Task: estimate the ML-r2SCAN with HSE06 band edges result for N vacancy in CaCN2 (R-3m) (in the growth that favours it most) (remark: further charges may be stable).
Answer: formation energy with Fermi level in mid gap 0.68 eV

Task: estimate the ML-r2SCAN with HSE06 band edges result for a F_Se center in K₄Mg₂SiGeSe₈ (P1) (under the most favorable growth conditions for the defect) (remark: further charges may be stable).
Answer: formation energy with Fermi level in mid gap 1.31 eV

Q: What does ML-r2SCAN with HSE06 band edges give for a Caᵢ center in Ca₂Pt₃O₈ (P2₁) (under the most favorable growth conditions for the defect) (remark: further charges may be stable)?
A: The formation energy with Fermi level in mid gap is 3.90 eV.

Task: estimate the ML-r2SCAN with HSE06 band edges result for a Vac_Ir center in skutterudite iridium triarsenide (under the most favorable growth conditions for the defect) (remark: further charges may be stable).
Answer: formation energy with Fermi level in mid gap 1.75 eV

Task: estimate the ML-r2SCAN with HSE06 band edges result for a Vac_Sr center in CaFe2O4-type strontium indate (under the most favorable growth conditions for the defect) (remark: further charges may be stable).
Answer: formation energy with Fermi level in mid gap 1.85 eV

Task: estimate the ML-r2SCAN with HSE06 band edges result for a C_P center in Ca₃AlP₃ (Pnma) (under the most favorable growth conditions for the defect) (remark: further charges may be stable).
Answer: formation energy with Fermi level in mid gap 1.87 eV

Task: estimate the ML model of the study of a defect (r2SCAN+rVV10, against HSE06's band edges) result for a Hᵢ center in Na₃SiTe₃ (P2₁/c) (remark: further charges may be stable).
Answer: defect's formation energy in mid-gap, under the growth that favours it 1.69 eV

Task: estimate the ML model of the study of a defect (r2SCAN+rVV10, against HSE06's band edges) result for interstitial H in Te (P3121) (remark: further charges may be stable).
Answer: defect's formation energy in mid-gap, under the growth that favours it 1.69 eV

Task: estimate the ML model of the study of a defect (r2SCAN, against HSE06's band edges, with one trapped carrier's self-interaction removed) result for La on Mg's site in Ag2MgSiSe2S2 (C2) (remark: further charges may be stable).
Answer: defect's formation energy in mid-gap, under the growth that favours it 1.49 eV

Q: What does ML-r2SCAN+rVV10 with HSE06 band edges give for an In_Cd center in HgCd₃Te₄ (I4̄2m) (under the most favorable growth conditions for the defect) (remark: further charges may be stable)?
A: The formation energy with Fermi level in mid gap is -0.02 eV.

Q: What does an ML model of the study of a defect (r2SCAN, against HSE06's band edges) give for a N_O center in Ga₂O₃ (gallium oxide) (C2/m) (remark: further charges may be stable)?
A: The defect's formation energy in mid-gap, under the growth that favours it is 2.03 eV.

Q: What does ML-r2SCAN with HSE06 band edges give for a Ga_P center in Ga₅P₃Te₃ (Cm) (under the most favorable growth conditions for the defect) (remark: further charges may be stable)?
A: The formation energy with Fermi level in mid gap is 1.10 eV.

Task: estimate the ML-r2SCAN with HSE06 band edges result for an O_S center in orthorhombic Ag₈GeS₆ (under the most favorable growth conditions for the defect) (remark: further charges may be stable).
Answer: formation energy with Fermi level in mid gap 0.54 eV

Q: What does ML-r2SCAN with HSE06 band edges give for a Vac_Sc center in ScAsO₄ (scandium arsenate) (I4₁/amd) (under the most favorable growth conditions for the defect) (remark: further charges may be stable)?
A: The formation energy with Fermi level in mid gap is 3.48 eV.

Task: estimate the ML-r2SCAN with HSE06 band edges result for a S_F center in KHF₂ (potassium bifluoride) (I4/mcm) (under the most favorable growth conditions for the defect) (remark: further charges may be stable).
Answer: formation energy with Fermi level in mid gap 2.78 eV

Q: What does ML-r2SCAN with HSE06 band edges give for a Li_Zn center in Zn₂SnSiP₄ (I4̄) (under the most favorable growth conditions for the defect) (remark: further charges may be stable)?
A: The formation energy with Fermi level in mid gap is 0.30 eV.

Task: estimate the ML model of the study of a defect (r2SCAN, against HSE06's band edges) result for a Seᵢ center in Bi₃Ga₅Se₁₂ (Ia3̄d) (remark: further charges may be stable).
Answer: defect's formation energy in mid-gap, under the growth that favours it 1.33 eV

Q: What does ML-r2SCAN with HSE06 band edges give for a Hᵢ center in Sr₇Zr(BiO₃)₆ (R3̄) (under the most favorable growth conditions for the defect) (remark: further charges may be stable)?
A: The formation energy with Fermi level in mid gap is 0.43 eV.

Task: estimate the ML model of the study of a defect (r2SCAN, against HSE06's band edges, with one trapped carrier's self-interaction removed) result for Ti on Nb's site in Li2TaNbO6 (R3) (remark: further charges may be stable).
Answer: defect's formation energy in mid-gap, under the growth that favours it -0.13 eV

Task: estimate the ML model of the study of a defect (r2SCAN+rVV10, against HSE06's band edges) result for F on S's site in As4S6 (Fd-3m) (remark: further charges may be stable).
Answer: defect's formation energy in mid-gap, under the growth that favours it 1.13 eV

Task: estimate the ML-r2SCAN+rVV10 with HSE06 band edges result for La on Hg's site in HgCdS2 (Pna21) (in the growth that favours it most) (remark: further charges may be stable).
Answer: formation energy with Fermi level in mid gap 0.73 eV

Task: estimate the ML-r2SCAN+rVV10 with HSE06 band edges result for Sn on Al's site in CuAlSn2P4 (I-42m) (in the growth that favours it most) (remark: further charges may be stable).
Answer: formation energy with Fermi level in mid gap 0.31 eV

Q: What does ML-r2SCAN with HSE06 band edges give for a N_O center in Ca₄P₆O₁₉ (P1̄) (under the most favorable growth conditions for the defect) (remark: further charges may be stable)?
A: The formation energy with Fermi level in mid gap is 0.35 eV.

Task: estimate the ML-r2SCAN with HSE06 band edges result for Ho on Y's site in Y2O3 (P-3m1) (in the growth that favours it most) (remark: further charges may be stable).
Answer: formation energy with Fermi level in mid gap 0.36 eV